{"compound": "BaLiSc4O3", "space_group": "P4/mmm", "method": "ML-DFT-r2SCAN", "room-temperature resistivity [micro-ohm cm]": 50}
{"compound": "AIS", "space_group": "I-42d, tetragonal", "system": "strontium substituting for silver, in the growth that favours it most", "method": "ML-r2SCAN with HSE06 band edges", "remark": "further charges may be stable", "formation energy for EF in the middle of the band gap [eV]": 0.8}
{"compound": "FrInCl₄", "space_group": "Pnma, orthorhombic", "method": "ML-r2SCAN+rVV10", "formation energy per atom [eV/atom]": -1.7}
{"compound": "cubic SrTiO₃(100)/cubic Na₂S(110) heterointerface, coincidence cell 2", "method": "ML-r2SCAN+rVV10 with HSE06 band edges", "ΔEv (SrTiO₃ relative to Na₂S) [eV]": -1.3}
{"compound": "TiNiRhGe", "space_group": "I-4m2, tetragonal", "method": "ML-DFT-r2SCAN", "predicted E_gap [eV]": 0.0}
{"compound": "amorphous Ni77Mg10Zr13", "method": "ML-DFT-r2SCAN", "remark": "a learned potential made the glass", "energy of formation from the elements [eV/atom]": -0.1}
{"compound": "R-3m PtCoO2(0001) on P63/mmc Os(0001)", "method": "ML-r2SCAN+rVV10", "remark": "this method failed a lab check", "W_sep [J m-2]": 6.6}
{"compound": "VHg₇(114)", "space_group": "I4/mmm, tetragonal", "method": "an ML model of the study of adsorption in HSE06 (starting from r2SCAN's structures)", "adsorption energy E_ads of H at the HSE06 level [eV]": 0.2}